Estimates from a network trained on simulations for real and hypothetical materials.

[ML-r²SCAN] Sc12F5Bi (Immm, no. 71): highest plasma frequency = 1.8 eV
[ML-r2SCAN+U+rVV10] AlCrSe3 (Pmmm): predicted least direct gap = 1.1 eV